Estimated by a model fitted to DFT

Crystal, System, Theory, Binding energy of the -6 complex [eV]
"Hf0.5Zr0.5O2 in hafnia's polar orthorhombic form, with Hf and Zr in alternate (001) planes", Zn on the Zr sublattice as a nearest neighbour of substitutional W on the Hf site, ML-predicted HSE06, -0.71